Rough figures, taken from calculations and perturbed at random.

For the dopant energy on the Si lattice site in the third Si atomic layer from the interface, relative to the primary interface site of substitutional Sb on the Si site at the GaP/Si(001) interface (incorporated dose: 1.69x10^14 at/cm2), approximate HSE06 yields about 0.05 eV.
In the approximate r2SCAN (Ansatz, relaxing) description of a Σ5(310) GB in Co with interstitial C at site 1, the segregation energy normalised per defect is -1.14 eV.
The approximate HSE06 number for the (-1/-2) defect level below the bottom of the conduction band of Ga-site Be paired with a vacant Ga site (BeGa–VGa) in AsGa (remark: Be_Ga–v_Ga can rearrange into a lower defect) is about 1.38 eV.
For a system consisting of a bilayer with BN on top of InSe (remark: this method failed a lab check: barrier for holes), the approximate r2SCAN+rVV10 with HSE06 band edges valence band step from BN to InSe is 0.7 eV.
With approximate HSE06 with spin–orbit coupling, the valence band step from In₀.₇₅Al₀.₂₅P to In₀.₇₅Ga₀.₂₅P for the InGaP (In fraction 0.75)/InAlP (In fraction 0.75) interface, strained to GaAs (001) is about 0.17 eV.
We consider a bilayer with MgI₂ on top of HfS₂, for which the approximate r2SCAN+rVV10 with HSE06 band edges conduction band step from HfS₂ to MgI₂ is about 1.60 eV.
Applied to the Si–vacancy pair moving on the Ag sublattice in Ag, approximate r2SCAN gives the vacancy formation energy (VFE) as 1.11 eV.
Approximate r2SCAN with HSE06 band edges Schottky barrier height for holes for Al on F-terminated diamond(110) (remark: this method failed its lab check): 4.73 eV.
The segregation energy from bulk Si that approximate r2SCAN assigns to an interfacial As_Ge or As_Si defect in the Si₀.₇₅Ge₀.₂₅/Si(001) heterostructure (incorporated dose: 1.69x10^14 at/cm2) (remark: the alloy is an ordered stand-in) is about 0.00 eV.
